Machine-learning estimates, not calculations

tetragonal CuAl2(110)/trigonal BaMg2Bi2(0001) junction by estimated r2SCAN+rVV10 (remark: this method failed a lab check: work of separation) -> work of separation per unit area 1.38 J/m²
cubic Ir(110)/hexagonal MoS2(0001) junction by estimated r2SCAN+rVV10 (remark: this method failed a lab check: work of separation) -> work of separation per unit area 2.04 J/m²
tetragonal FePd(101)/monoclinic ScNbO4(010) junction by estimated r2SCAN+rVV10 (remark: this method failed a lab check: work of separation) -> work of separation per unit area 0.94 J/m²
cubic Ag(111)/cubic ThGe(100) junction by estimated r2SCAN+rVV10 -> work of separation per unit area 1.8 J/m²